ML estimates for materials that may not exist (not first-principles results):

RaSr$_{2}$MnSe$_{4}$ in Cmcm / ML-r2SCAN+rVV10 / shear modulus: 21.3 GPa
Cs3AlSb2 in C2/m / ML-r2SCAN meta-GGA / estimated band gap: 1.19 eV
Sn$_{4}$ON$_{3}$F$_{5}$ in P2$_{1}$/c / ML-r2SCAN meta-GGA / hole mass: 2.88 m_e
TiN(001) on Ti2N(110) (anti-rutile structure) / ML-r2SCAN+rVV10 (remark: this method failed a lab check) / work of separation: 2.55 J/m²
RaTa(PO$_{4}$)$_{2}$ in C2/m, radium vacancy hopping, ion charge: 2, path: the easiest / ML-r2SCAN on a learned potential's paths / migration barrier: 1.82 eV
Nb$_{2}$S$_{9}$ in P-1 / ML-r2SCAN+rVV10 (remark: without LO-TO splitting) / highest zone-center phonon: 554 cm⁻¹
non-crystalline ZnO-SnO$_{2}$-Al$_{2}$O$_{3}$ (35.6 mol% SnO$_{2}$ and 4.7 mol% Al$_{2}$O$_{3}$, balance ZnO) / ML-r2SCAN+rVV10 (remark: a learned potential made the glass) / Young's modulus: 113 GPa
AgHgBr$_{3}$ in P2$_{1}$/m / ML-HSE06 hybrid DFT / estimated band gap: 2.31 eV
BaHfTe3 in Pnma / ML-r2SCAN+rVV10 / estimated band gap: 0.16 eV
VCoSi on top of In$_{2}$AsP(001) / ML-r2SCAN with HSE06 band edges (remark: this method failed a lab check) / electron barrier: 0.00 eV
CdSiAg$_{2}$SeS$_{3}$ in R3m / ML-r2SCAN meta-GGA / electronic permittivity: 6.19
a-Al$_{0.5}$Ba$_{0.5}$O$_{0.76}$N$_{0.33}$ in contact with 4H-SiC / ML-r2SCAN with hybrid band edges (remark: a learned potential made the glass; this method failed a lab check) / electron barrier: 0.05 eV